Properties predicted by machine learning for materials that may not exist (not first-principles results):

When amorphous SiC:H (33 at.% Si, 28 at.% C and 39 at.% H, ρ = 1.987 g/cm³) is calculated with ML-r2SCAN+rVV10 (remark: a learned potential made the glass), the Young's modulus E is 100 GPa.